Surrogate-model predictions

{"compound": "Fm-3m HgPo(100) on P63/mmc PtSn(10-10)", "method": "ML-r2SCAN+rVV10", "work of separation [J/m²]": 1.3}
{"compound": "Fm-3m Rh2P(111) on Pnnm Ti2Se(010)", "method": "ML-r2SCAN+rVV10", "work of separation [J/m²]": 3}
{"compound": "RuAl(110)/FeB-structured TiB(101)", "method": "ML-r2SCAN+rVV10", "remark": "this method has passed no lab check, and failed one on pairs that react", "work of separation [J/m²]": 4}
{"compound": "NiAl(110) on LiGaO2(100) (β-NaFeO2 structure)", "method": "ML-r2SCAN+rVV10", "remark": "this method failed a lab check: a work of adhesion's change between two substrates", "work of separation [J/m²]": 1.9}
{"compound": "Pm-3m BaNbO3(111) on P-3m1 PtSe2(0001)", "method": "ML-r2SCAN+rVV10", "work of separation [J/m²]": 1.9}
{"compound": "WTe2(001) [Pmn2_1] on a Tm(10-11) [P6_3/mmc] substrate", "method": "ML-r2SCAN+rVV10", "work of separation [J/m²]": 2}
{"compound": "I4/mcm Co2B(101) on Fm-3m ZrN(100)", "method": "ML-r2SCAN+rVV10", "work of separation [J/m²]": 3.2}
{"compound": "V3Si(110) [Pm-3n] on an Y6WO12(01-12) [R-3] substrate", "method": "ML-r2SCAN+rVV10", "remark": "this method failed a lab check: work of separation", "work of separation [J/m²]": 2.6}